Properties predicted by machine learning for materials that may not exist:

1. orthorhombic Al4SiGeTeS (F222), temperature: 300: ML-r2SCAN+rVV10 mean lattice thermal conductivity with one isotope of each element at 300 K by the Boltzmann equation in r2SCAN 13.5 W/(m K)
2. rhombohedral AgBO2 (0001) surface (R-3c): ML-r2SCAN+rVV10 surface energy 0.41 J/m²
3. Sr21Ta7BO40 (Cmmm), (021) surface: an ML model of the study of adsorption in HSE06+D4 (starting from r2SCAN's structures) adsorption energy of OH by HSE06+D4 0.50 eV
4. Al0.9375Ga0.0625As0.75Sb0.25/GaAsSb (43.75% Sb) heterojunction grown on In0.875Al0.125As(001): ML-HSE06 + SOC (remark: this method failed a lab check) electron barrier from the first layer into the second -0.40 eV
5. tetragonal Zn2SnSiP4 (I-4), Ga_Si defect: ML-r2SCAN with HSE06 band edges (remark: further charges may be stable) transition level above valence band (+1/0) 0.01 eV
6. tetragonal YbEuAmPdO6 (P4mm): ML-DFT (r2SCAN) predicted band gap 0.00 eV
7. CrGa6Sn2 (P-62m), (21-31) surface: ML-DFT (r2SCAN) surface energy 0.56 J/m²
8. tetragonal Pd4OS3 (I-42m): ML-hybrid DFT (HSE06) predicted band gap 0.22 eV